Surrogate-model predictions

Calculations on Pt on Si's site next to interstitial Mn in c-Si with ML-predicted HSE06 (remark: shallow levels aren't counted) yield a 0/-1 level, VBM-referenced of 0.95 eV. With estimated HSE06, we obtain for a Nb_Ga substitution next to an extra, interstitial F atom in zinc-blende GaAs (remark: shallow levels aren't counted) a ε(0/-1) referenced to the valence band edge of 0.96 eV. With estimated HSE06, we obtain for substitutional As on the C site and one Cl atom in place of a host C atom side by side in 4H-SiC (remark: shallow levels aren't counted) a transition level above valence band (+3/+2) of 1.71 eV. With estimated HSE06, we obtain for the nearest-neighbour configuration of a single Si vacancy and a single Te atom replacing O in quartz (SiO2) (P3221) (remark: shallow levels aren't counted) a transition level above valence band (-1/-2) of 5.66 eV. Calculations on substitutional beryllium on the silicon sublattice paired with substitutional oxygen on the nitrogen sublattice in β-Si3N4 with ML-HSE06 (remark: shallow levels aren't counted) yield a (0/-1) level measured from the valence band maximum of 0.53 eV. Calculations on the Ni interstitial and an empty Si lattice site side by side in SiGe, ordered as zinc blende (the real alloy is random) with ML-predicted HSE06 (remark: shallow levels aren't counted) yield a transition level above valence band (0/-1) of 0.36 eV. Calculations on a nearest-neighbor pair of Ca substituting for Ga and Br at an O site in β-Ga2O3 with ML-HSE06 (remark: shallow levels aren't counted) yield a E(+2/+1) − E_VBM of 0.42 eV. With estimated HSE06, we obtain for a vacancy of O next to a vacancy of Zr in monoclinic ZrO2 (remark: shallow levels aren't counted) a location of ε(-2/-3) above the valence band edge of 4.97 eV.